Estimates for ideal, clean interfaces

compound  functional  remark  work of separation [J m⁻²]
P63/mmc MnBi(10-10) on I4/mmm In(110)  ML-predicted r²SCAN+rVV10  -  1
Pmmn Ag3Sn(001) on Pbcn Mo2C(101)  ML-predicted r²SCAN+rVV10  -  2.6
Fm-3m Au(110) on P63/mmc Mo2GaC(0001)  ML-predicted r²SCAN+rVV10  -  3.6
P63/mmc WSe2(0001) on P3221 SiO2(10-10)  ML-predicted r²SCAN+rVV10  -  0.4
Nb<sub>5</sub>Si<sub>3</sub> (101) grown on Nb<sub>5</sub>Te<sub>4</sub> (100)  ML-predicted r²SCAN+rVV10  -  1.7
P21/m TaS3(10-2) on F-43m AlAs(110)  ML-predicted r²SCAN+rVV10  this method failed a lab check: work of separation  0.3
AlAs (100) grown on Te (10-10)  ML-predicted r²SCAN+rVV10  -  1
Cu (111)/N-terminated Ti<sub>3</sub>AlN (001) (antiperovskite type)  ML-predicted r²SCAN+rVV10  this method has passed no lab check, and failed one on pairs that react  2.6
CoGa<sub>3</sub> (001) grown on SrGa<sub>4</sub> (112)  ML-predicted r²SCAN+rVV10  -  2.2
I4/mcm Ir3Si(110) on Fm-3m AcH2(110)  ML-predicted r²SCAN+rVV10  -  3
CoSn (0001) grown on CaAl<sub>4</sub>O<sub>7</sub> (100)  ML-predicted r²SCAN+rVV10  this method failed a lab check: work of separation  0.9
ZrSi<sub>2</sub> (010) grown on Cr<sub>5</sub>B<sub>3</sub> (001)  ML-predicted r²SCAN+rVV10  -  6.3
Pm-3m NiAl(110) on Pbcn Mo2C(010)  ML-predicted r²SCAN+rVV10  -  3.8
W<sub>5</sub>Si<sub>3</sub> (101) grown on YZn (110)  ML-predicted r²SCAN+rVV10  -  3.5
Mo<sub>5</sub>Si<sub>3</sub> (110) grown on AlInP<sub>2</sub> (100) [zincblende (110)]  ML-predicted r²SCAN+rVV10  this method failed a lab check: work of separation  2.6
LaRh (010) grown on AlP (110)  ML-predicted r²SCAN+rVV10  this method failed a lab check: work of separation  1.3
Na<sub>2</sub>S (111) grown on LaCuOSe (102)  ML-predicted r²SCAN+rVV10  -  0.5
I-4 Zr3Te(101) on Cmcm Fe3Al2Si4(001)  ML-predicted r²SCAN+rVV10  -  3.5
hexagonal MoTe<sub>2</sub> (0001) grown on Pr<sub>2</sub>O<sub>2</sub>S (0001)  ML-predicted r²SCAN+rVV10  -  0.3
TlBr (100) grown on CaZrO<sub>3</sub> (010)  ML-predicted r²SCAN+rVV10  -  0.6
Sr<sub>2</sub>PdO<sub>3</sub> (001) grown on InSe (0001) [P-6m2]  ML-predicted r²SCAN+rVV10  -  0.4
Cu (111)/Si<sub>3</sub>N<sub>4</sub> (10−10) (α-silicon nitride structure)  ML-predicted r²SCAN+rVV10  this method failed its lab check  2.1
P63/mmc Ta2GaC(0001) on Fm-3m SrF2(111)  ML-predicted r²SCAN+rVV10  this method failed a lab check: work of separation  0.6
La<sub>3</sub>TaO<sub>7</sub> (110) grown on BaAgP (0001)  ML-predicted r²SCAN+rVV10  -  1.9